Read every value below as a machine-learned estimate of what the stated method would give, not as a calculation or measurement. Some random noise has been added.

With the ML-predicted r2SCAN functional, the segregation energy (final minus initial energy as the dopant leaves the semiconductor interior for the best interface site) for interstitial B at an interface site in the W5Si3/Si(111) stack (remark: an idealized interface) works out to -3.16 eV.
Within the ML-predicted r2SCAN approximation, the segregation energy (best interface site versus semiconductor bulk, negative values favour pile-up) for a single Cu interstitial sitting between the NbB (relaxed from COD 1511254) film and the Si(111) surface (remark: an idealized interface) takes the value -1.94 eV.
The predicted minimum segregation energy (interface minus semiconductor interior, at the most favourable site) for the Al-on-Si substitution at the interface of Mo2C on Si(110) (remark: an idealized interface), using ML-predicted r2SCAN, is -1.0 eV.
For reference, the ML-predicted r2SCAN segregation energy per dopant atom for the Al interstitial at the interface between CoSi2 (fluorite type) and Ge(111) (remark: an idealized interface) is about -1.7 eV.
For the dopant segregation energy (positive if the dopant prefers the semiconductor interior to every interface site) of a single Au interstitial at the SiGe(001) face beneath a layer of amorphous Ti0.8Si0.2O2 (remark: an idealized interface; a learned potential made the glass), ML-predicted r2SCAN yields -0.6 eV.
With exchange and correlation described by ML-predicted r2SCAN, the segregation energy per atom (most stable interface position minus a position inside the semiconductor) for a substitutional Sb atom at the boundary between Si(001) and a film of TiAl3 (remark: an idealized interface) is -0.67 eV.
For a system consisting of Ni at an interstitial site at the Si(110) face beneath a layer of ZrVSi (relaxed from COD 9008332) (remark: an idealized interface), the ML-predicted r2SCAN segregation energy per dopant atom is -1.7 eV.
For the Er/Si(110) interface with an extra Ti atom between lattice sites (remark: an idealized interface), we find the ML-predicted r2SCAN segregation energy (dopant energy at the best interface site minus that inside the semiconductor) to be -2.1 eV.
The ML-predicted r2SCAN prediction for the segregation energy (dopant energy at the best interface site minus that inside the semiconductor) of one N atom in an interstitial position sitting between the TaPt2 film and the Si(001) surface (remark: an idealized interface) is -2.2 eV.
Applied to one S atom in an interstitial position at an interface site in the GdSi2/Ge(111) stack (remark: an idealized interface), ML-predicted r2SCAN gives the best-site segregation energy (interface minus semiconductor interior) as -4.1 eV.
[ML-predicted r2SCAN] The best-site segregation energy (interface minus semiconductor interior) for an interstitial N atom at the buried interface of ZrSi2 (C49)-covered Si(110) (remark: an idealized interface) is -2.11 eV.
For the Sn_Si substitutional defect in the interfacial region of Rh2Ge (Co2Si type)/SiGe(001) (remark: an idealized interface), the ML-predicted r2SCAN interfacial segregation energy is about -0.5 eV.
